Estimates, from a fitted model

For each compound: ML-estimated static dielectric constant; ML-estimated bulk modulus [gigapascals]; ML-estimated highest zone-center phonon frequency [meV]; ML-estimated average volume per atom [Å³]; ML-estimated H_V [GPa]
LaScV2O8 = 14 120 114 13.44 6.1
AgTa₀.₁₁Nb₀.₈₉O₃ = 200 150 99.3 12.23 5.3
Zn₅Mn₂O₈ = 12 170 78.2 10.96 7.2
Mg0.45Zn0.55O (space group P63mc) = 7.3 130 75.4 11.71 6.0
NdSr₂SbO₆ = 17 130 88.1 14.63 6.8
NaAsO₃NH₃ = 5.7 26 301 11.09 1.36
Ti₀.₂₅Zr₀.₂₅Hf₀.₂₅Sn₀.₁₂₅Cd₀.₁₂₅O₂ = 30 180 98.2 11.63 8.9
Ca₂EuTaO₆ = 27 140 95.6 13.24 8.6
La₂LuFeO₆ = 27 160 83.6 13.36 7.9
TbTiO₃ = 15 170 79.2 11.66 11.6
LiInGe₂O₆ = 9 100 111 11.93 7.5
Y2MnNiSe6 (space group P21/c) = 19 61 30.4 21.7 2.99
Na₂In₂Si₃O₁₀ = 8.0 110 127 11.69 8.2
Ca₀.₉TiNi₀.₁O₃ = 200 180 97.9 11.10 9.0
Te₁.₆Se₀.₄MoO₇ = 24 47 119 14.25 3.85
Ca₃(BiO₃)₂ = 16 59 76.1 16.00 3.89
ZnAsAg₄NO₄ = 10 69 118 14.52 2.61
Na2MnCo2S5 = 13 42 47.3 18.73 2.08
Sr₂FeGe₂O₇ = 10 90 105 14.98 5.1
P₂WO₆ = 7.0 47 147 13.53 8.2
K₂Ta₅Mn₆Co₃O₂₄ = 18 140 101 11.85 8.5
HfSr₅Mg₂Si₄O₁₇ = 10 110 126 13.38 7.1
Gd₀.₉Y₀.₁F₃ = 10 90 63.0 12.90 3.31
K₃Ce₄C₃N₃O₉ = 12 68 197 15.65 4.87